Surrogate-model predictions

rock-salt magnesium oxide (Fm-3m, #225), V_O-mediated I_O diffusion, charge state +3 | estimated r²SCAN | migration barrier 2.98 eV
zinc-blende cadmium telluride (F-43m, #216), diffusion of interstitial Ta, charge state +3 | surrogate r²SCAN | migration barrier 1.32 eV
monoclinic hafnium oxide (P21/c, #14), diffusion of interstitial Br, charge state +3 | ML-predicted r²SCAN | migration barrier 2.4 eV
wurtzite gallium nitride (P63mc, #186), diffusion of interstitial Mo, charge state +4 | ML-HSE | migration barrier 1.88 eV
θ-alumina (C2/m, #12), diffusion of interstitial Ru, charge state +2 | surrogate r²SCAN | migration barrier 1.38 eV
4H-silicon carbide (P63mc, #186), V_Si-mediated Ru_Si diffusion, charge state -1 | estimated r²SCAN | migration barrier 3.56 eV
YF3 (Pnma), Sn migration by the interstitial mechanism, orthorhombic, charge +4 | surrogate r²SCAN | migration barrier 2.17 eV
bixbyite indium oxide (Ia-3, #206), V_O-mediated Br_O diffusion, charge state +1 | surrogate HSE | migration barrier 2.8 eV
GaAs (F-43m), Zr migration by the interstitial mechanism, zinc-blende, charge +4 | ML-predicted r²SCAN | migration barrier 2.13 eV
ordered zinc-blende Si0.5Ge0.5 (F-43m, #216), diffusion of interstitial La, charge state +3 | ML-r²SCAN | migration barrier 1.51 eV
bcc molybdenum (Im-3m, #229), V_Mo-mediated Sc_Mo diffusion | surrogate r²SCAN | migration barrier 1.51 eV
diamond-cubic carbon (Fd-3m, #227), V_C-mediated Cr_C diffusion, charge state +2 | ML-HSE | migration barrier 9.08 eV
diamond-cubic germanium (Fd-3m, #227), diffusion of interstitial K, charge state +1 | surrogate r²SCAN | migration barrier 1.32 eV
bulk 2H-molybdenum disulfide (P63/mmc, #194), diffusion of interstitial Ru, charge state +3 | ML-predicted HSE | migration barrier 1.47 eV
anatase titanium dioxide (I41/amd, #141), diffusion of interstitial Mo, charge state +3 | ML-predicted r²SCAN | migration barrier 1.48 eV
TiSi2 (Fddd), Au migration by the vacancy mechanism, C54, on Si's site, paired with a vacancy of Si | ML-estimated r²SCAN | migration barrier 1.47 eV
zinc-blende boron arsenide (F-43m, #216), V_B-mediated Hf_B diffusion, charge state -2 | estimated HSE | migration barrier 3.85 eV
cuprite cuprous oxide (Pn-3m, #224), diffusion of interstitial Ru, charge state +4 | estimated r²SCAN | migration barrier 1.32 eV
wurtzite beryllium oxide (P63mc, #186), diffusion of interstitial As, charge state -1 | ML-predicted r²SCAN | migration barrier 1.42 eV
bulk 2H-tungsten disulfide (P63/mmc, #194), diffusion of interstitial In, charge state +1 | ML-predicted r²SCAN | migration barrier 1.45 eV
Y3Al5O12 (Ia-3d), Ta migration by the interstitial mechanism, garnet, charge +1 | surrogate r²SCAN | migration barrier 1.26 eV
zinc-blende gallium phosphide (F-43m, #216), V_P-mediated N_P diffusion, charge state -1 | surrogate r²SCAN | migration barrier 2.69 eV
rock-salt zirconium nitride (Fm-3m, #225), V_N-mediated Fe_N diffusion | ML-r²SCAN | migration barrier 3.84 eV
hexagonal lanthanum oxide (P-3m1, #164), diffusion of interstitial Zr, charge state +4 | ML-r²SCAN | migration barrier 1.68 eV
diamond-cubic silicon (Fd-3m, #227), diffusion of interstitial Co, charge state +3 | ML-predicted r²SCAN | migration barrier 0.97 eV
zinc-blende indium phosphide (F-43m, #216), diffusion of interstitial Zr, charge state +2 | ML-predicted r²SCAN | migration barrier 1.44 eV
zircon-type ZrSiO4 (I41/amd, #141), diffusion of interstitial Br, charge state -1 | estimated HSE | migration barrier 0.14 eV
wurtzite zinc oxide (P63mc, #186), diffusion of interstitial Co, charge state +3 | ML-estimated HSE | migration barrier 1.32 eV
ZrO2 (P21/c), Na migration by the interstitial mechanism, monoclinic, charge +1 | ML-predicted r²SCAN | migration barrier 2.32 eV